Machine-learning estimates, not calculations

1. Fm-3m ZrN(100) on a P4/mbm Hf3Si2(100) substrate: ML-r2SCAN+rVV10 work of separation 2.68 J/m²
2. Fm-3m LaH2(110) on a P6/mmm YSi2(10-10) substrate: ML-r2SCAN+rVV10 work of separation 1.48 J/m²
3. P-6m2 WC(11-20) on R-3m KErTe2(11-20): ML-r2SCAN+rVV10 (remark: this method failed a lab check: work of separation) work of separation 1.62 J/m²
4. P4/mmm CuAu(001) on a P63/mmc AuSn(10-10) substrate: ML-r2SCAN+rVV10 work of separation 2.23 J/m²
5. I4/mmm NbPd3(001) on a Pnma Nb2C(100) substrate: ML-r2SCAN+rVV10 work of separation 4.11 J/m²
6. P4/mmm PdHg(111) on an I4/mmm Sr2TiO4(001) substrate: ML-r2SCAN+rVV10 (remark: this method failed a lab check: work of separation) work of separation 1.04 J/m²
7. Sn(100) on YF3(111) (β-YF3 structure): ML-r2SCAN+rVV10 (remark: this method failed a lab check: a work of adhesion's change between two substrates) work of separation 0.34 J/m²
8. P4/mmm NbIr(100) on a P3221 SiO2(01-11) substrate: ML-r2SCAN+rVV10 (remark: this method failed a lab check: work of separation) work of separation 2.72 J/m²